Machine-learning estimates, not calculations

Formula  Symmetry  Case  Method  Result
Al2O3  C2/m  -1 state of vacancy-assisted Nb on Al sites (with V_Al), θ-phase  estimated HSE06  long-range migration barrier 2.8 eV
SnO₂  P4₂/mnm  interstitial vanadium diffusion, rutile, charge state +2  surrogate HSE06  migration barrier 1.03 eV
ZnO  P63mc  diffusing Ti interstitials, q = +1, wurtzite  ML-predicted r2SCAN  long-range migration barrier 0.91 eV
HfSiO4  I41/amd  vacancy-mediated As diffusion, zircon-type, on O's site, paired with a vacancy of O, charge -1  ML-predicted r2SCAN  rate-limiting migration barrier 3.93 eV
AlN  P63mc  interstitially diffusing Ag [0], wurtzite  estimated r2SCAN  rate-limiting migration barrier 0.6 eV
GeO2  P3121  Fe interstitial in the 0 charge state, α-quartz  surrogate r2SCAN  kinetic barrier to long-range diffusion 0.42 eV
CdTe  F-43m  interstitial Ge diffusion, zinc-blende, charge +1  estimated r2SCAN  migration barrier 0.62 eV
SiGe  F-43m  migration of interstitial Cd, ordered zinc-blende, charge +2  estimated r2SCAN  migration barrier 0.48 eV
Si3N4  P63/m  interstitial C diffusion, β-phase, charge 0  ML-r2SCAN  migration barrier 1.1 eV
SiC  -  C-site F with an adjacent C vacancy in the -1 charge state, 4H  ML-estimated HSE06  hopping barrier for long-range diffusion 3.95 eV
HfO2  -  -3 state of N_int, polar orthorhombic  surrogate r2SCAN  migration enthalpy 1.31 eV
La2O3  P-3m1  vanadium migration by the interstitial mechanism, hexagonal, charge +3  ML-r²SCAN  migration barrier 1.51 eV
rutile TiO2  -  Br_O–V_O complex with charge +3  surrogate HSE06  migration energy 1.87 eV
bixbyite Y2O3  -  vacancy-assisted As on O sites (with V_O), q = +1  ML-predicted r2SCAN  migration energy 2.22 eV
ZnTe  F-43m  diffusing Pd interstitials in the 0 charge state, zinc-blende  ML-estimated r2SCAN  energy barrier for diffusion (excluding formation) 0.44 eV
C  Fd-3m  Be_i(0), diamond-cubic  ML-r2SCAN  diffusion barrier 1.44 eV
ZnS  F-43m  Sn atom at an interstitial site [+2], zinc-blende  ML-predicted HSE06  migration barrier 1.05 eV
Ga2O3  C2/m  +3 state of the interstitial Nb atom, β-phase  surrogate r2SCAN  migration enthalpy 1.14 eV
AlAs  -  diffusing P interstitials with charge -1, zinc-blende  ML-r2SCAN  migration barrier 0.89 eV
NiSi  -  Cl_Ni bound to a nearest-neighbour Ni vacancy, orthorhombic  ML-estimated r2SCAN  hopping barrier for long-range diffusion 2.28 eV
α-quartz O<sub>2</sub>Si  P3<sub>2</sub>21, No. 154  interstitial vanadium diffusion, 1+ charge state  ML-DFT (r2SCAN)  migration barrier 0.85 eV
crystalline InGaZnO4, with Ga and Zn ordered in rows  -  Fe interstitial carrying total charge +1  ML-estimated r2SCAN  activation energy for migration 0.46 eV
bulk 2H-WS2  -  Sn_i carrying total charge 0  ML-predicted HSE06  migration barrier 1.18 eV
monoclinic ZrO2  -  C(i), q = 0  ML-r2SCAN  energy barrier for diffusion (excluding formation) 2.12 eV
zircon, ZrSiO4  -  interstitial Pd atom carrying total charge +1  ML-predicted HSE06  migration barrier 0.36 eV